These calculated values have been blurred a little, so none is exact.

Within approximate r²SCAN, the ΔG_seg at grain boundaries for In dissolved in Ru at 400 K comes to about -0.6 eV.
Property: ΔG_seg at grain boundaries; system: Li dissolved in Ti at 550 K; approximate r²SCAN value: 0.05 eV.
According to approximate r²SCAN, the ΔG_seg at grain boundaries for K in W at 700 K equals -2.5 eV.
Evaluating the ΔG_seg at grain boundaries for Ir in Pd at 400 K with approximate r²SCAN gives about -0.21 eV.
Applied to Os dissolved in Ir at 400 K, approximate r²SCAN gives the ΔG_seg at grain boundaries as about -0.6 eV.
Question: For P dissolved in Ni at 450 K, what is the ΔG_seg at grain boundaries in approximate r²SCAN? Answer: about -0.9 eV.
For the ΔG_seg at grain boundaries for Rh dissolved in Co at 700 K, the approximate r²SCAN value is about -0.45 eV.
If you need the ΔG_seg at grain boundaries for P in hcp Co at 800 K, approximate r²SCAN gives about -0.24 eV.
If you need the ΔG_seg at grain boundaries for Sn in Ru at 450 K, approximate r²SCAN gives about -0.60 eV.
Applied to La in Au at 750 K, approximate r²SCAN gives the ΔG_seg at grain boundaries as -0.9 eV.
[approximate r²SCAN] The ΔG_seg at grain boundaries for Bi dissolved in Ta at 700 K is about -0.7 eV.
